ML estimates for real and hypothetical materials:

We ran ML-r²SCAN on CaPrRh3 (space group #2) and found that its imaginary part of the relative permittivity at 633 nm is 24.1.
When Sr3Zn4Ag2 (space group #12) is calculated with ML-r²SCAN, the imaginary part of the relative permittivity at 633 nm is 9.6.
We ran ML-r²SCAN on BaZn2AlSn (space group #22) and found that its imaginary part of the relative permittivity at 633 nm is 24.4.
We ran ML-r²SCAN on ScCrAg2 (space group P4/mmm) and found that its imaginary part of the relative permittivity at 633 nm is 13.5.
When Ca2MoRu5B2 (space group #127) is calculated with ML-r²SCAN, the imaginary part of the relative permittivity at 633 nm is 25.0.
We ran ML-r²SCAN on Na3In8Al3 (space group #71) and found that its imaginary part of the relative permittivity at 633 nm is 30.9.
When Ti3SbS8 (space group #166) is calculated with ML-r2SCAN+rVV10, the imaginary part of the relative permittivity at 633 nm is 8.7.
We ran ML-r²SCAN on GdRh3B (space group Pm-3m) and found that its imaginary part of the relative permittivity at 633 nm is 27.7.
When TaMn4Ga2Ir5 (space group Imm2) is calculated with ML-r²SCAN, the imaginary part of the relative permittivity at 633 nm is 25.4.
When Ba2IrCoSn4 (space group #38) is calculated with ML-r²SCAN, the imaginary part of the relative permittivity at 633 nm is 12.9.
When CaMgZnGa2 (space group #119) is calculated with ML-r²SCAN, the imaginary part of the relative permittivity at 633 nm is 21.3.
We ran ML-r²SCAN on Mg2PdAl (space group #194) and found that its imaginary part of the relative permittivity at 633 nm is 20.4.